{"formula": "Ag1 Ir1 S4", "sg": "Pca21", "xc": "ML-r2SCAN shifted to the HSE06 gap", "birefringence at 589 nm": 0.65}
{"formula": "Mg4 Mn1 S5", "sg": "Cm", "xc": "ML-r2SCAN shifted to the HSE06 gap", "birefringence at 589 nm": 0.0139}
{"formula": "Au1 Cd2 Li1 S4", "sg": "Cmmm", "xc": "ML-r2SCAN shifted to the HSE06 gap", "birefringence at 589 nm": 0.68}
{"formula": "C14H11FrSe4", "sg": "C2/c", "xc": "ML-r2SCAN+rVV10 shifted to the HSE06 gap", "birefringence at 589 nm": 0.62}
{"formula": "F12 Mg1 Mn1 Na3 Sc1", "sg": "Cc", "xc": "ML-r2SCAN+U shifted to the HSE06 gap", "birefringence at 589 nm": 0.0182}
{"formula": "O1 Te1 Zn2", "sg": "I-42d", "xc": "ML-r2SCAN shifted to the HSE06 gap", "birefringence at 589 nm": 0.143}
{"formula": "Hf1 N2 O4 Ru1 Sc2", "sg": "P-1", "xc": "ML-r2SCAN shifted to the HSE06 gap", "birefringence at 589 nm": 0.97}
{"formula": "Hf1 Sn1 Te4", "sg": "Cmc21", "xc": "ML-r2SCAN+rVV10 shifted to the HSE06 gap", "birefringence at 589 nm": 0.79}
{"formula": "Gd1 In1 O6 Sr3", "sg": "R-3c", "xc": "ML-r2SCAN shifted to the HSE06 gap", "birefringence at 589 nm": 0.062}
{"formula": "C6H14MgN2O6", "sg": "P21", "xc": "ML-r2SCAN+rVV10 shifted to the HSE06 gap", "birefringence at 589 nm": 0.087}
{"formula": "Br1 I1 Na1", "sg": "C2/m", "xc": "ML-r2SCAN+rVV10 shifted to the HSE06 gap", "birefringence at 589 nm": 1.25}
{"formula": "K2Rb2ZrPo4", "sg": "Pmmn", "xc": "ML-r2SCAN shifted to the HSE06 gap", "birefringence at 589 nm": 0.120}
{"formula": "C11H12Br2O3S", "sg": "P-1", "xc": "ML-r2SCAN+rVV10 shifted to the HSE06 gap", "birefringence at 589 nm": 0.25}
{"formula": "NaLi3Bi8O12F4", "sg": "P4/mbm", "xc": "ML-r2SCAN shifted to the HSE06 gap", "birefringence at 589 nm": 0.076}
{"formula": "Ba2 Cd1 I6", "sg": "P-31m", "xc": "ML-r2SCAN shifted to the HSE06 gap + spin-orbit coupling", "birefringence at 589 nm": 0.048}
{"formula": "Li4 O6 Ru1 Sn1", "sg": "C2", "xc": "ML-r2SCAN+U shifted to the HSE06 gap", "birefringence at 589 nm": 0.64}